Estimates for ideal, clean interfaces

We ran ML-r2SCAN+rVV10 on the InTe(110)/Nb5Si3(110) interface and found that its interface separation energy is 2.5 J/m2.
We ran ML-r2SCAN+rVV10 on the FeAl3Si2(001)/TiNiSn(100) interface (remark: this method failed a lab check: work of separation) and found that its interface separation energy is 3.2 J/m2.
When the HfS2(0001)/Tl2O(0001) interface is calculated with ML-r2SCAN+rVV10, the interface separation energy is 0.4 J/m2.
We ran ML-r2SCAN+rVV10 on the Mo(110)/Sb(01-15) interface and found that its interface separation energy is 2.5 J/m2.
We ran ML-r2SCAN+rVV10 on the W2C(101)/TaB2(10-12) interface and found that its interface separation energy is 4.8 J/m2.
When the Ta4AlC3(0001)/NbIr(101) interface is calculated with ML-r2SCAN+rVV10, the interface separation energy is 5 J/m2.
We ran ML-r2SCAN+rVV10 on the Ta2Se(001)/RuB2(001) interface and found that its interface separation energy is 1.5 J/m2.
When a Pb(001) coating on MoN(0001) is calculated with ML-r2SCAN+rVV10 (remark: this method has passed no lab check, and failed one on pairs that react), the work of interfacial separation per unit area is 1.4 J/m2.
We ran ML-r2SCAN+rVV10 on the MgBr2(0001)/K2PdCl6(111) interface and found that its interface separation energy is 0.2 J/m2.
We ran ML-r2SCAN+rVV10 on Au(001) on MoN(10−11) (δ-MoN structure) (remark: this method has passed no lab check, and failed one on pairs that react) and found that its work of interfacial separation per unit area is 2.5 J/m2.
When I4/mmm Na2HgO2(001) on P63mc CdBr2(0001) is calculated with ML-r2SCAN+rVV10, the interface separation energy is 0.2 J/m2.
When the InS(100)/SrTiO3(100) interface is calculated with ML-r2SCAN+rVV10, the interface separation energy is 0.4 J/m2.
When the NaBr(110)/PbBi2S4(001) interface is calculated with ML-r2SCAN+rVV10, the interface separation energy is 0.4 J/m2.
When the YAg(111)/Cu3Al(100) interface is calculated with ML-r2SCAN+rVV10, the interface separation energy is 2.6 J/m2.
When the PtSn(10-10)/ThO2(110) interface is calculated with ML-r2SCAN+rVV10 (remark: this method failed a lab check: work of separation), the interface separation energy is 1.6 J/m2.
We ran ML-r2SCAN+rVV10 on the Tm(10-11)/CsBr(100) interface (remark: this method failed a lab check: work of separation) and found that its interface separation energy is 0.6 J/m2.
We ran ML-r2SCAN+rVV10 on the PdHg(111)/LaPd3(110) interface and found that its interface separation energy is 2.6 J/m2.
We ran ML-r2SCAN+rVV10 on Pnma Pt2Ge3(100) on Pm-3m HoRh(110) and found that its interface separation energy is 3.1 J/m2.
When the Dy(0001)/KO(111) interface is calculated with ML-r2SCAN+rVV10 (remark: this method failed a lab check: work of separation), the interface separation energy is 1.2 J/m2.
When I4/mcm V5Si3(110) on Fm-3m ThGe(100) is calculated with ML-r2SCAN+rVV10, the interface separation energy is 2.9 J/m2.
We ran ML-r2SCAN+rVV10 on the KBr(110)/BaZnOS(110) interface and found that its interface separation energy is 0.7 J/m2.
When the NbO(100)/cubic PbTiO3(100) interface is calculated with ML-r2SCAN+rVV10 (remark: this method failed a lab check: work of separation), the interface separation energy is 3 J/m2.
We ran ML-r2SCAN+rVV10 on the ThP(100)/SiSe2(110) interface (remark: this method failed a lab check: work of separation) and found that its interface separation energy is 0.5 J/m2.
When P6/mmm MgB2(0001) on Fd-3m YRh2(111) is calculated with ML-r2SCAN+rVV10, the interface separation energy is 5.2 J/m2.
We ran ML-r2SCAN+rVV10 on the TiPtGe(110)/cubic GeTe(110) interface and found that its interface separation energy is 1.9 J/m2.
We ran ML-r2SCAN+rVV10 on the TiTc(100)/ZnAl2Te4(100) interface (remark: this method failed a lab check: work of separation) and found that its interface separation energy is 1.9 J/m2.
When P6/mmm CoSn(10-10) on P21/m MoTe2(001) is calculated with ML-r2SCAN+rVV10, the interface separation energy is 0.9 J/m2.
When the Pd2Si(10-10)/SrZrN2(10-14) interface is calculated with ML-r2SCAN+rVV10 (remark: this method failed a lab check: work of separation), the interface separation energy is 2.3 J/m2.
When the Cd(10-10)/TlI(111) interface is calculated with ML-r2SCAN+rVV10 (remark: this method failed a lab check: work of separation), the interface separation energy is 0.4 J/m2.
We ran ML-r2SCAN+rVV10 on the La2BiO2(103)/Al(110) interface and found that its interface separation energy is 1.3 J/m2.
We ran ML-r2SCAN+rVV10 on P4/mbm RbAlF4(100) on 6H SiC(0001)B and found that its interface separation energy is 1.1 J/m2.
We ran ML-r2SCAN+rVV10 on the Ti3AlC(100)/RuAl(110) interface and found that its interface separation energy is 4.3 J/m2.